Estimates, from a fitted model

# ML-estimated volume per atom [Å³]; ML-estimated linear thermal expansion coefficient [10⁻⁶/K]; ML-estimated formation enthalpy per atom [eV/atom]; ML-estimated melting point [K]
Sc(Tl2Ni)4 = 20.0, 19.5, -0.04, 912
Yb0.8Ca0.2P4Ga6 = 19.74, 11.2, -0.56, 1191
NaCaP3O9 = 12.75, 13.7, -2.7, 1163
Sr2ScNi2Te2O2 = 19.29, 15.4, -1.9, 1588
Nd2Te2O9 = 13.45, 8.3, -2.3, 1711
Tc6AgBr13 (space group P-1, #2) = 27.8, 25.6, -0.56, 729
MnRu5C17O16 = 16.52, 12.4, -0.68, 842
BHS4Cl4O12 = 16.62, 29.6, -1.2, 329
Ca3Sb2Te6 = 32.3, 17.5, -1.0, 1173
EuH3SiClO7 = 11.10, 15.8, -1.9, 801
Nd2MgMn5 = 19.35, 15.7, -0.09, 1235
LiO4RbSe = 16.65, 31.1, -1.7, 906
V3HgSb4O16 = 12.84, 6.3, -1.8, 1425
BaSrGa4O8 = 14.63, 9.0, -2.6, 1866
RbCr5Se8 (space group C2/m, #12) = 21.2, 13.7, -0.8, 1399
Li2Ca3Al2F14 = 11.90, 15.1, -4.0, 1154
Cs2MnPtF8 = 17.43, 22.7, -2.5, 925
HoIrSn = 20.6, 11.0, -0.9, 2021
SH8C4O2F4 = 10.06, 31.3, -0.77, 272
KTaB2O6 = 12.85, 12.4, -2.8, 1458
Na3Tm7Te12 = 31.9, 15.2, -1.5, 1542
Co2BiNP2O10 = 12.27, 11.6, -1.7, 1143
Tl2NiH12Se2O14 = 11.27, 25.4, -1.0, 603
K4NaSnF9 = 16.30, 28.1, -3.0, 1070